Surrogate-model predictions

At the ML-predicted r2SCAN+rVV10 level, hexagonal WC (10-11) grown on L10 NbIr (101) shows a work of separation per unit area of 4.48 J m-2. At the ML-predicted r2SCAN+rVV10 level, cubic Tl2PtCl6 (111) grown on orthorhombic BaH2 (001) shows a work of separation per unit area of 0.57 J m-2. At the ML-predicted r2SCAN+rVV10 level, rock-salt ThP (100) grown on rhombohedral NaTlO2 (10-14) (remark: this method failed a lab check: work of separation) shows a work of separation per unit area of 2.89 J m-2. According to ML-predicted r2SCAN+rVV10, cubic ScSb (100) grown on monoclinic As2S3 (010) (remark: this method failed a lab check: work of separation) has a work of separation per unit area of 0.31 J m-2. At the ML-predicted r2SCAN+rVV10 level, β-ThCl4 (001) grown on tetragonal AuI (001) shows a work of separation per unit area of 0.17 J m-2. According to ML-predicted r2SCAN+rVV10, C15 HfMo2 (110) grown on WC-type ZrTe (10-10) has a work of separation per unit area of 2.1 J m-2. At the ML-predicted r2SCAN+rVV10 level, tetragonal Mo2B (101) grown on SiC (110) (F-43m) (remark: this method failed a lab check: work of separation) shows a work of separation per unit area of 4.25 J m-2. According to ML-predicted r2SCAN+rVV10, I41/a SrZnF4(112) on Pnma ThSe2(001) has a work of separation per unit area of 1.24 J m-2. At the ML-predicted r2SCAN+rVV10 level, TiSi2 (010) (Cmcm) grown on monoclinic ZnV2O6 (001) (remark: this method failed a lab check: work of separation) shows a work of separation per unit area of 1.99 J m-2. At the ML-predicted r2SCAN+rVV10 level, R-3m Pt2Te3(0001) on Fm-3m Co2MnSi(110) shows a work of separation per unit area of 1.38 J m-2. According to ML-predicted r2SCAN+rVV10, cubic ZrB12 (100) grown on cubic ZrO2 (110) (remark: this method failed a lab check: work of separation) has a work of separation per unit area of 2.07 J m-2. At the ML-predicted r2SCAN+rVV10 level, I4/m Ti5Se4(110) on Fm-3m Ca(111) shows a work of separation per unit area of 1.22 J m-2. According to ML-predicted r2SCAN+rVV10, tetragonal TaP (001) grown on hexagonal Nb3S4 (10-10) has a work of separation per unit area of 3.23 J m-2. At the ML-predicted r2SCAN+rVV10 level, orthorhombic ScGe (010) grown on fcc Co (110) shows a work of separation per unit area of 2.87 J m-2. According to ML-predicted r2SCAN+rVV10, rhombohedral ScAlCO (01-12) grown on α-ThSiO4 (110) has a work of separation per unit area of 0.98 J m-2. According to ML-predicted r2SCAN+rVV10, monoclinic Ni3Sn4 (100) grown on hexagonal Zr (10-11) has a work of separation per unit area of 3.46 J m-2. According to ML-predicted r2SCAN+rVV10, the Al (001)–CoSi2 (111) interface (remark: this method has passed no lab check, and failed one on pairs that react) has an interface separation energy of 2.39 J m-2. At the ML-predicted r2SCAN+rVV10 level, cubic RuAl (111) grown on trigonal Li2CeP2 (0001) (remark: this method failed a lab check: work of separation) shows a work of separation per unit area of 3.63 J m-2. At the ML-predicted r2SCAN+rVV10 level, bcc Mo (110) grown on rhombohedral RbTbS2 (10-14) (remark: this method failed a lab check: work of separation) shows a work of separation per unit area of 1.56 J m-2. At the ML-predicted r2SCAN+rVV10 level, tetragonal Nb4N5 (100) grown on monoclinic CaTiSiO5 (100) (remark: this method failed a lab check: work of separation) shows a work of separation per unit area of 1.62 J m-2. At the ML-predicted r2SCAN+rVV10 level, tetragonal FePt (001) grown on stannite Cu2CdSnTe4 (001) (remark: this method failed a lab check: work of separation) shows a work of separation per unit area of 2.54 J m-2. At the ML-predicted r2SCAN+rVV10 level, Fm-3m CoSi2(110) on Cmcm Ta3N5(001) (remark: this method failed a lab check: work of separation) shows a work of separation per unit area of 1.97 J m-2. At the ML-predicted r2SCAN+rVV10 level, rhombohedral NaYS2 (10-14) grown on tetragonal InGaAs2 (100) [zincblende (110)] shows a work of separation per unit area of 0.59 J m-2. At the ML-predicted r2SCAN+rVV10 level, P6/mmm SrPd5(11-21) on Pbcn W2C(010) shows a work of separation per unit area of 3.98 J m-2. At the ML-predicted r2SCAN+rVV10 level, α-Ti3AlC2 (0001) grown on rhombohedral CsICl2 (01-12) (remark: this method failed a lab check: work of separation) shows a work of separation per unit area of 3.14 J m-2. According to ML-predicted r2SCAN+rVV10, hexagonal TaSi2 (0001) grown on rhombohedral Bi3Se4 (0001) has a work of separation per unit area of 1.38 J m-2. At the ML-predicted r2SCAN+rVV10 level, hexagonal Ru (10-10) grown on tetragonal BaAl2Te4 (100) (remark: this method failed a lab check: work of separation) shows a work of separation per unit area of 2.13 J m-2. According to ML-predicted r2SCAN+rVV10, hexagonal Ru (10-10) grown on orthorhombic ZrGe2 (010) has a work of separation per unit area of 4.43 J m-2. At the ML-predicted r2SCAN+rVV10 level, the Al (001)–ZrSi (210) interface (remark: this method has passed no lab check, and failed one on pairs that react) shows an interface separation energy of 2.32 J m-2. At the ML-predicted r2SCAN+rVV10 level, MAX-phase Ti2GaN (0001) grown on SiC (110) (F-43m) (remark: this method failed a lab check: work of separation) shows a work of separation per unit area of 4.46 J m-2. At the ML-predicted r2SCAN+rVV10 level, cubic SrHg (100) grown on tetragonal CuGaSe2 (110) (remark: this method failed a lab check: work of separation) shows a work of separation per unit area of 1.74 J m-2. At the ML-predicted r2SCAN+rVV10 level, cubic CuBr (110) grown on monoclinic Cu2GeSe3 (010) shows a work of separation per unit area of 0.65 J m-2.